compound, symmetry, case, method, E_vac − E_VBM [eV]
(210) La1 Nb1 O6 Pt1 surface, P2_1/c, from the bulk band edges, ML-r2SCAN, 6.05
(11-1) Cd3 P2 Se2 Sn1 surface, C2, from the bulk band edges, ML-r2SCAN, 5.61
(001) As5 S12 Y3 surface, P2_1/m, from the bulk band edges, ML-HSE06, 6.28
(001) O5 Ra2 W1 surface, Pnma, from the bulk band edges, ML-r2SCAN, 3.80
(10-1) In1 O5 Ti2 surface, P2/m, from the bulk band edges, ML-HSE06, 6.30
(201) C2H4O2SeS surface, Pc, from the bulk band edges, ML-HSE06, 6.51
(001) Ba2 N3 Ta1 surface, C2/c, from the bulk band edges, ML-HSE06, 4.45
(01-12) Ca3 O6 W1 surface, R-3, from the bulk band edges, ML-r2SCAN, 5.12
(11-1) Cl2 Ni3 O10 Se4 surface, C2/m, from the bulk band edges, ML-HSE06, 7.35
(110) C6H8NNaO5 surface, Ima2, from the bulk band edges, ML-r2SCAN, 5.79
BaCa2Bi2, P-3m1, "(10-10) surface, from the bulk band edges", ML-r2SCAN+rVV10, 3.07
(0001) C2 Hf1 O5 surface, R-3m, from the bulk band edges, ML-HSE06, 8.66
CsRb3Lu4O8, R-3m, "(0001) surface, from the bulk band edges", ML-r2SCAN, 1.72
(110) Be1 Ge1 P2 surface, Pna2_1, from the bulk band edges, ML-HSE06, 5.61
(110) Ag2 S4 Si1 Zn1 surface, I-42m, from the bulk band edges, ML-HSE06, 6.56
(0001) Co1 S3 Zn1 surface, R-3, from the bulk band edges, ML-HSE06, 6.23
Ag2TaO2(PO4), C2/m, "(201) surface, from the bulk band edges", ML-HSE06, 7.59
(10-12) Al2 N3 Sc1 surface, P-3m1, from the bulk band edges, ML-HSE06, 4.64
(201) P6 Si2 Sr5 surface, Pbam, from the bulk band edges, ML-HSE06, 3.27
(010) Bi2 S7 surface, P2_1/c, from the bulk band edges, ML-HSE06, 5.97
(111) In1 Mo1 O4 surface, Cmmm, from the bulk band edges, ML-HSE06, 6.20
Sr6YFe(BO3)6, R-3, "(2-1-13) surface, from the bulk band edges", ML-HSE06, 6.70
InAt, Cmcm, "(130) surface, from the bulk band edges", ML-r2SCAN, 4.59
(510) C2 F2 Fe1 N2 surface, C2/c, from the bulk band edges, ML-HSE06, 6.78